crystal & symmetry & functional & estimated least direct gap [eV] \\
\hline
monoclinic MgMo$_2$O$_7$ & P2$_1$/c & ML-r2SCAN+rVV10 & 4.08 \\
orthorhombic Hf$_3$O$_4$H$_4$ & Pmmn & ML-HSE & 3.74 \\
monoclinic C$_{11}$H$_{10}$O$_3$ & P2$_1$ & ML-r2SCAN+rVV10 & 3.09 \\
rhombohedral LaGd$_2$MgNi$_2$F$_{15}$ & R3 & ML-r2SCAN+U & 5.38 \\
orthorhombic Sr(VO)$_2$(SiO$_4$)$_2$ & Fdd2 & ML-HSE & 4.02 \\
AgZn2BO4 & I-42m & ML-r²SCAN & 1.85 \\
tetragonal Fr$_3$Sr$_2$F$_7$ & I4/mmm & ML-HSE & 7.41 \\
triclinic C$_{16}$H$_{11}$Cl$_2$NOS & P$\bar{1}$ & ML-HSE & 3.75 \\
rhombohedral RbYCr$_2$O$_8$ & R$\bar{3}$ & ML-r²SCAN & 3.15 \\
tetragonal ScYN$_2$ & P$\bar{4}$m2 & ML-HSE & 2.15 \\
YTiNpO6 & P21/c & ML-HSE & 2.94 \\
orthorhombic Ge$_3$SiO$_5$ & Pnma & ML-r2SCAN+rVV10 & 2.84 \\
monoclinic AuCr(PO$_4$)$_2$ & P2$_1$/m & ML-r2SCAN+U & 1.07 \\
monoclinic In$_5$Ga$_5$Sb$_2$N$_8$ & C2 & ML-r2SCAN+rVV10 & 0.42 \\
cubic Cs$_2$RbYbCl$_6$ & Fm$\bar{3}$m & ML-HSE & 3.96 \\
tetragonal Li$_2$Sr$_3$Sc$_2$O$_5$S$_2$ & I4/mmm & ML-r²SCAN & 3.69 \\
monoclinic KNa$_2$CrO$_4$ & P2$_1$/m & ML-r2SCAN+U & 0.75 \\
VCaSeO₆ & No. 163 & ML-HSE & 2.71 \\
trigonal PaAlBi$_2$B$_8$O$_{19}$ & P3m1 & ML-HSE & 4.57 \\
rhombohedral CoMo$_3$(PO$_4$)$_6$ & R3 & ML-HSE & 1.42 \\
monoclinic ZrCoCr$_2$O$_8$ & C2/c & ML-HSE & 1.88 \\
C₁₆H₁₅CdClN₂O₂S & #2 & ML-HSE & 2.81 \\
triclinic Cs$_2$KInS$_3$ & P$\bar{1}$ & ML-r2SCAN+rVV10 & 2.98 \\
Rb2KAsBr6 & Fm-3m & ML-r2SCAN+rVV10 & 3.25 \\
rhombohedral SbFe(YO$_3$)$_2$ & R$\bar{3}$ & ML-HSE & 1.99 \\
rhombohedral Ba$_2$MoH$_6$WF$_7$ & R$\bar{3}$ & ML-HSE & 3.96 \\
trigonal Cs$_{11}$Ag$_2$SbAs$_4$ & P$\bar{3}$m1 & ML-HSE & 1.07 \\
IrBi₂SbO₆ & No. 225 & ML-HSE & 1.86 \\
orthorhombic SrSn$_2$O$_5$ & Pbam & ML-HSE & 3.72 \\
Ba2CrO5 & C2/m & ML-HSE & 2.18 \\
monoclinic Cu$_2$UO$_2$(AsO$_4$)$_2$ & C2/m & ML-r²SCAN & 1.71 \\
hexagonal Cs$_4$KNaSb$_2$ & P$\bar{6}$m2 & ML-HSE & 0.86 \\